Estimated by a model fitted to DFT

We ran ML-r²SCAN+rVV10 on R3m NiS(11-20) on Fm-3m YSe(100) and found that its interface separation energy is 1.93 J/m2. When YGe (111) on Fe (111) is calculated with ML-r²SCAN+rVV10, the interface separation energy is 2.92 J/m2. We ran ML-r²SCAN+rVV10 on LaCd (111) on Fe$_{4}$N (111) and found that its interface separation energy is 2.87 J/m2. When TbTe (100) on AlB$_{2}$ (0001) is calculated with ML-r²SCAN+rVV10, the interface separation energy is 1.72 J/m2. We ran ML-r²SCAN+rVV10 on Nb$_{3}$Au (110) on ZrW$_{2}$ (110) and found that its interface separation energy is 6.05 J/m2. We ran ML-r²SCAN+rVV10 on NiGe (011) on hexagonal Co (10$\bar{1}$0) and found that its interface separation energy is 2.89 J/m2. When Pm-3m TiIr3(111) on Fm-3m NdSb(100) is calculated with ML-r²SCAN+rVV10, the interface separation energy is 2.66 J/m2. When P4/nmm PrOI(001) on P63mc CdS(10-10) is calculated with ML-r²SCAN+rVV10, the interface separation energy is 0.25 J/m2. We ran ML-r²SCAN+rVV10 on Zr (0001) on top of Ti-terminated 211 MAX-structured Ti$_{2}$SnC (0001) (remark: this method has passed no lab check, and failed one on pairs that react) and found that its work of interfacial separation per unit area is 3.92 J/m2. We ran ML-r²SCAN+rVV10 on P6/mmm YGa2(0001) on Pnma Pt3Ge2(001) and found that its interface separation energy is 2.78 J/m2. When Pbcn FeAl3Si2(110) on Pnma Sr2Si(010) is calculated with ML-r²SCAN+rVV10 (remark: this method failed a lab check: work of separation), the interface separation energy is 1.73 J/m2. When Pd$_{2}$Si (10$\bar{1}$0) on GaS (0001) is calculated with ML-r²SCAN+rVV10 (remark: this method failed a lab check: work of separation), the interface separation energy is 0.75 J/m2. When TiN (100) on Gd$_{2}$BiO$_{2}$ (101) is calculated with ML-r²SCAN+rVV10, the interface separation energy is 1.23 J/m2. We ran ML-r²SCAN+rVV10 on PmPo (100) on Ca$_{4}$Bi$_{2}$O (001) (remark: this method failed a lab check: work of separation) and found that its interface separation energy is 1.06 J/m2. When TbHg (100) on Bi$_{4}$Se$_{3}$ (0001) is calculated with ML-r²SCAN+rVV10, the interface separation energy is 3.16 J/m2. When Cr$_{3}$C$_{2}$ (001) on orthorhombic BaTiO$_{3}$ (010) is calculated with ML-r²SCAN+rVV10 (remark: this method failed a lab check: work of separation), the interface separation energy is 1.64 J/m2. We ran ML-r²SCAN+rVV10 on Mo (111) on LaTe (100) and found that its interface separation energy is 1.86 J/m2. We ran ML-r²SCAN+rVV10 on Ru (10$\bar{1}$0) on Tm (0001) and found that its interface separation energy is 4.71 J/m2. When Cu (001) on top of molybdenum disilicide-structured WSi$_{2}$ (101) is calculated with ML-r²SCAN+rVV10 (remark: this method has passed no lab check, and failed one on pairs that react), the work of interfacial separation per unit area is 3.23 J/m2. When ZnO (0001)A on MgBr$_{2}$ (0001) is calculated with ML-r²SCAN+rVV10, the interface separation energy is 0.61 J/m2. When PtCoO$_{2}$ (0001) on Sn (110) is calculated with ML-r²SCAN+rVV10, the interface separation energy is 4.05 J/m2. We ran ML-r²SCAN+rVV10 on Cu (111) on TbNiSb (110) (remark: this method failed a lab check: work of separation) and found that its interface separation energy is 2.31 J/m2. When NaHF$_{2}$ (11$\bar{2}$0) on CsBr (110) is calculated with ML-r²SCAN+rVV10, the interface separation energy is 0.39 J/m2. When LuS (100) on HfB$_{12}$ (100) is calculated with ML-r²SCAN+rVV10, the interface separation energy is 2.88 J/m2.